Estimates, from a fitted model

# ML-estimated modulus of compression [GPa]; ML-estimated formation enthalpy [eV/atom]; ML-estimated melting temperature [K]
intermetallic SrAl9Fe2 | 80 -0.27 1400
CaReH9 | 29 -0.20 670
intermetallic CeSn12Ru4 | 100 -0.29 1400
As6O24Sr7 [#2] | 70 -2.45 1600
Zn0.58Fe0.42O [Fm-3m] | 160 -1.63 1700
Bi1.9Sb0.1Pt | 110 -0.29 1000
RbNbCo3O6 | 100 -1.91 1700
Mn2InC [P63/mmc] | 120 -0.07 1400
Hf4As3 | 140 -1.04 2300
PbNbN2 (lead niobium nitride) | 140 -0.59 1600
CLaRh2Sb2 | 120 -0.60 1600
Be0.1Zn0.9Te | 53 -0.59 1400
Cs2TeRh3I9Cl6 | 14 -0.80 650
intermetallic Ta0.62Fe2.38 [#194] | 200 -0.11 1800
Ge3Sn2P6O25 | 59 -2.28 1300
Fe2GePdI6Cl4 | 14 -0.61 540